# Learned estimates of DFT results for real and hypothetical materials (not simulated directly)

- K impurity in Ir at T = 450 K: ML-r²SCAN Gibbs energy of GB segregation -2.13 eV
- Tc in Ta at 550 K: ML-r²SCAN Gibbs energy of GB segregation -0.19 eV